Estimated by a model fitted to DFT

[ML-r2SCAN] ZnO in P63mc, interstitial Mn diffusion, wurtzite, charge +1: hopping barrier for long-range diffusion = 0.66 eV
[ML-predicted DFT-r2SCAN] GaP, vanadium diffusing interstitially, 1+ charge state: migration barrier = 1.07 eV